Surrogate-model predictions

ML-predicted HSE06 predicts that substitutional B on the Si sublattice diffusing with a Si vacancy carrying total charge +1 in silicon has a migration enthalpy of 2.2 eV.
ML-estimated r2SCAN gives interstitial Fe atoms, q = +2 in TiO2 (rutile) a diffusion barrier of 1.32 eV.
ML-r2SCAN predicts that the Zr_B–V_B complex carrying total charge 0 in zinc-blende BAs has a migration barrier of 4.09 eV.
ML-predicted r2SCAN predicts that interstitial Ga [-1] in Y2O3 (Ia-3) (bixbyite) has a kinetic barrier to long-range diffusion of 0.94 eV.
surrogate r2SCAN gives the B interstitial [+3] in AlAs (F-43m) (zinc-blende) a migration enthalpy of 0.75 eV.
surrogate HSE06 gives Pd(i) in the +4 charge state in bixbyite Sc2O3 an activation energy for migration of 2.19 eV.
ML-estimated HSE06 predicts that interstitial Au diffusion in ZnSe (F-43m) (zinc-blende, charge -1) has a migration energy of 0.76 eV.
estimated r2SCAN gives Br on interstitial sites, q = -1 in wurtzite BeO a diffusion barrier of 1.9 eV.
estimated r2SCAN predicts that S migration by the vacancy mechanism in SnO2 (P42/mnm) (rutile, on O's site, paired with a vacancy of O, charge 0) has a kinetic barrier to long-range diffusion of 3.11 eV.
estimated HSE06 gives interstitial Mn atoms, q = 0 in rutile GeO2 a long-range migration barrier of 0.45 eV.
estimated HSE06 gives Ta_Al with a neighbouring V_Al in charge state -1 in wurtzite AlN a migration barrier of 2.95 eV.
ML-estimated r2SCAN predicts that Re_int [+1] in Al2O3 (θ-phase) has a diffusion barrier of 0.98 eV.
surrogate r2SCAN gives interstitial Ga atoms carrying total charge +1 in ZnO (P63mc) (wurtzite) an activation energy for migration of 0.83 eV.
ML-estimated HSE06 predicts that mobile interstitial Sb in the +5 charge state in LiTaO3 (rhombohedral) has a migration enthalpy of 3.58 eV.
estimated r2SCAN predicts that vacancy-mediated Cu diffusion in CoSi2 (Fm-3m) (fluorite-type, on Si's site, paired with a vacancy of Si) has an energy barrier for diffusion (excluding formation) of 1.73 eV.
ML-predicted r2SCAN gives the O_As–V_As complex in charge state +2 in GaAs (F-43m) (zinc-blende) a migration energy of 2.56 eV.
estimated HSE06 hybrid DFT gives vanadium migration by the interstitial mechanism in ZrSiO4 (I41/amd) (zircon-type, charge +5) a migration barrier of 0.94 eV.
ML-predicted r2SCAN gives vacancy-mediated Be diffusion in Co (P63/mmc) (hcp, on Co's site, paired with a vacancy of Co) a hopping barrier for long-range diffusion of 0.69 eV.
ML-predicted r2SCAN predicts that Bi_i with charge +3 in La2O3 (P-3m1) (hexagonal) has a long-range migration barrier of 1.47 eV.
surrogate HSE06 predicts that mobile interstitial Cd in the +2 charge state in MgO (Fm-3m) (rock-salt) has a hopping barrier for long-range diffusion of 1.06 eV.
surrogate r2SCAN gives F interstitial in TiSi2 (C54) a kinetic barrier to long-range diffusion of 0.9 eV.
ML-r2SCAN gives B_i(+3) in zinc-blende GaP an activation energy for migration of 1.28 eV.
ML-estimated r2SCAN predicts that P_int(0) in SiC (3C) has a kinetic barrier to long-range diffusion of 1.54 eV.
estimated r2SCAN predicts that interstitial silicon diffusion in ZnTe (F-43m) (zinc-blende, charge 0) has a migration energy of 0.53 eV.